Machine-learning estimates, not calculations

We ran ML-estimated r2SCAN+rVV10 on P21/c Sr2B2O5(100) on F-43m ZnS(110) and found that its work of separation W_sep is 0.71 J/m2.

When a cubic MgPd (111)/hexagonal Zr5Si3 (0001) stack is calculated with ML-estimated r2SCAN+rVV10, the work of separation W_sep is 3.75 J/m2.

We ran ML-estimated r2SCAN+rVV10 on a tetragonal MnPd (101)/orthorhombic PtSi (011) stack and found that its work of separation W_sep is 2.78 J/m2.

When a fcc Ag (100)/tetragonal SnO2 (100) stack is calculated with ML-estimated r2SCAN+rVV10 (remark: this method failed a lab check: work of separation), the work of separation W_sep is 0.94 J/m2.

When a monoclinic Pt3Si (11-1)/orthorhombic BeSiN2 (100) stack is calculated with ML-estimated r2SCAN+rVV10 (remark: this method failed a lab check: work of separation), the work of separation W_sep is 3.14 J/m2.

When the interface between Cu3Au (111) and YPO4 (100) is calculated with ML-estimated r2SCAN+rVV10 (remark: this method failed a lab check: a work of adhesion's change between two substrates), the work of separation W_sep is 0.73 J/m2.

We ran ML-estimated r2SCAN+rVV10 on a tetragonal Ni2B (101)/bcc Ta (111) stack and found that its work of separation W_sep is 5.13 J/m2.

When a cubic GaP (110)/M'-GdTaO4 (001) stack is calculated with ML-estimated r2SCAN+rVV10, the work of separation W_sep is 0.7 J/m2.

We ran ML-estimated r2SCAN+rVV10 on Im-3m V(110) on Fm-3m La(100) and found that its work of separation W_sep is 2.82 J/m2.

We ran ML-estimated r2SCAN+rVV10 on a hexagonal Ho (10-10)/CrB-type TaB (111) stack and found that its work of separation W_sep is 3.66 J/m2.

We ran ML-estimated r2SCAN+rVV10 on C2/m TaSb2(10-1) on Fddd TiGe2(111) and found that its work of separation W_sep is 1.36 J/m2.

We ran ML-estimated r2SCAN+rVV10 on a C15 NdMg2 (110)/SiO2 (100) (I-42d) stack (remark: this method failed a lab check: work of separation) and found that its work of separation W_sep is 2.76 J/m2.

When a WC-type MoP (0001)/trigonal HfSe2 (0001) stack is calculated with ML-estimated r2SCAN+rVV10 (remark: this method failed a lab check: work of separation), the work of separation W_sep is 1.87 J/m2.

When an orthorhombic CaTi2O4 (010)/tetragonal Ni3P (101) stack is calculated with ML-estimated r2SCAN+rVV10, the work of separation W_sep is 2.32 J/m2.

We ran ML-estimated r2SCAN+rVV10 on a cubic Li2Se (110)/hexagonal NaO (10-10) stack and found that its work of separation W_sep is 1.26 J/m2.

We ran ML-estimated r2SCAN+rVV10 on the interface between Cu3Au (111) and ZrSi2 (001) (remark: this method has passed no lab check, and failed one on pairs that react) and found that its work of separation W_sep is 2.66 J/m2.